- Er5Si3/CdS(000-1) metal-semiconductor junction: ML-r2SCAN meta-GGA interfacial energy per unit area (γ_int) -2.14 J m⁻²
- trigonal Ge2Sb2Te5(0001)/rhombohedral NaHoS2(0001) interface, lattice match 3: ML-r2SCAN+rVV10 with HSE06 band edges (remark: 4f levels left out) VBO (film relative to the substrate) 0.01 eV
- tetragonal Sr5ScZn4 [P4/mmm], Sr interstitial migration, path: the easiest: ML-r2SCAN on a learned potential's paths Em 0.13 eV
- monoclinic MgSi2 [C2/m]: ML-r2SCAN meta-GGA estimated band-gap energy 0.00 eV
- tetragonal Tl2InBSe4 [P42/mcm]: ML-r2SCAN+rVV10 K0 32.2 GPa
- amorphous Ta14.6P14O71.4: ML-r2SCAN+rVV10 (remark: a learned potential made the glass) density ρ 5.06 g/cm³
- amorphous SiO2–HfO2 dielectric stack incorporating a layer of Sn–P–O with cation fractions of 75% Sn and 25% P: ML-r2SCAN meta-GGA (remark: a learned potential made the glass; this method failed a lab check; the HfO2 is largely crystalline) threshold voltage shift ΔVth -0.159 V
- amorphous Bi–O–N (46.5 at.% Bi, 20.9 at.% O and 32.6 at.% N): ML-r2SCAN+rVV10 (remark: a learned potential made the glass) density ρ 7.86 g/cm³
- monoclinic MnRh2O4 [P2/m]: ML-r2SCAN+U estimated band-gap energy 1.07 eV
- hexagonal Na5AgP2 [P63/mmc], (11-20) face: ML-r2SCAN+rVV10 ionization energy 2.49 eV
- tetragonal Zr3Zn4 [I4/mmm], neutral Zr vacancy, Zr-rich regime: ML-r2SCAN meta-GGA defect formation enthalpy ΔHf 2.08 eV
- orthorhombic LaBrO2 [Immm]: ML-r2SCAN meta-GGA electron band mass 0.63 m0